Surrogate-model predictions.

Within ML-r2SCAN+rVV10, BiS3Sc in #161 is found to have an electron effective mass of 0.97 mₑ.
Within ML-r²SCAN, BaClN3 in #11 is found to have an electron effective mass of 1.06 mₑ.
Within ML-r²SCAN, Al3O3N in F-43m is found to have an electron effective mass of 0.39 mₑ.
CeClGe2MnO9Sn in #2 was studied in ML-r2SCAN+U, where its electron effective mass equals 23.5 mₑ.